Approximate values from a learned model for possibly hypothetical materials

ML-r²SCAN gives YBiCu2O2Se2 (#99) a strongest infrared line of 335 cm-1.
ML-r²SCAN and HSE06 predicts that Sc6OsO12 (#148) has a strongest infrared line of 398 cm-1.
ML-r²SCAN+U and HSE06 predicts that InAlCrF6 (C2) has a strongest infrared line of 549 cm-1.
ML-r²SCAN+rVV10 and r²SCAN gives InGaTe3 (Cmc21) a strongest infrared line of 157 cm-1.
ML-r²SCAN+rVV10 and r²SCAN gives HfTe2O8 (#164) a strongest infrared line of 670 cm-1.
ML-r²SCAN gives Ni2W(CO)8 (#140) a strongest infrared line of 1778 cm-1.
ML-r²SCAN and HSE06 predicts that ErIn3O2(TeO3)2Cl (#59) has a strongest infrared line of 509 cm-1.
ML-r²SCAN and HSE06 predicts that Pb3(BO3)2 (C2/m) has a strongest infrared line of 1219 cm-1.
ML-r²SCAN and HSE06 predicts that SrMnAs2O7 (#14) has a strongest infrared line of 799 cm-1.
ML-r²SCAN gives Sc2Hf5O13 (#146) a strongest infrared line of 340 cm-1.
ML-r²SCAN and HSE06 gives Na3Nb4O12 (#1) a strongest infrared line of 418 cm-1.
ML-r²SCAN+U and HSE06 gives PbFe2F6 (#136) a strongest infrared line of 325 cm-1.
ML-r²SCAN+rVV10 and r²SCAN predicts that Cu2MoSe4 (I-42m) has a strongest infrared line of 350 cm-1.
ML-r²SCAN gives CaVO3Cl (#5) a strongest infrared line of 721 cm-1.
ML-r²SCAN predicts that Pb3Te4 (Pbam) has a strongest infrared line of 60 cm-1.
ML-r²SCAN+rVV10 and r²SCAN predicts that CaSc2Te4 (I-4) has a strongest infrared line of 190 cm-1.
ML-r²SCAN gives YGaWO6 (#129) a strongest infrared line of 386 cm-1.
ML-r²SCAN gives Y2Fe4C3S2O13 (#164) a strongest infrared line of 1858 cm-1.
ML-r²SCAN predicts that KSn(SO4)Br (#2) has a strongest infrared line of 1121 cm-1.
ML-r²SCAN and HSE06 gives marcasite sodium superoxide a strongest infrared line of 387 cm-1.
ML-r²SCAN+rVV10 and r²SCAN predicts that RbTmS2 (#166) has a strongest infrared line of 183 cm-1.
ML-r²SCAN gives Y2Mn2Te3MoO14 (C2/c) a strongest infrared line of 574 cm-1.
ML-r²SCAN gives RbAlTe2 (I4/mcm) a strongest infrared line of 270 cm-1.
ML-r²SCAN gives Li2CeAs2 (P-3m1) a strongest infrared line of 261 cm-1.
ML-r²SCAN gives Lu8GeSbClO13 (#61) a strongest infrared line of 340 cm-1.
ML-r²SCAN gives Pb3SiO5 (#130) a strongest infrared line of 824 cm-1.
ML-r²SCAN predicts that Ca3PoO6 (R-3) has a strongest infrared line of 423 cm-1.
ML-r²SCAN gives Mn2SrPd3O6 (#69) a strongest infrared line of 503 cm-1.
ML-r²SCAN+rVV10 and r²SCAN gives RbCrP2Se6S (#5) a strongest infrared line of 471 cm-1.
ML-r²SCAN gives Ag2In2SiS6 (#9) a strongest infrared line of 521 cm-1.
ML-r²SCAN gives Zn2HfF8 (#12) a strongest infrared line of 419 cm-1.
ML-r²SCAN gives Ca23Hf4Ag3O34 (#14) a strongest infrared line of 330 cm-1.